A fitted model's guesses for real and hypothetical materials (not first-principles results):

Calculations on TaFeB3 (Cmcm, #63) with ML-DFT (r2SCAN) yield a highest phonon frequency ω_max of 891 cm⁻¹.
With ML-DFT (r2SCAN), we obtain for TaSn2 (Fddd, #70) a largest principal plasma frequency of 3.85 eV.
With ML-DFT (r2SCAN), we obtain for In9Sn2Ge4 (P6/m, #175) an imaginary dielectric function ε2 (interband only) at 0.5 eV of 160.
With ML-r2SCAN + spin-orbit coupling, we obtain for Nb(PF6)F4 (P-1) a spin-splitting parameter α of the valence band of 0.0000 eV Å.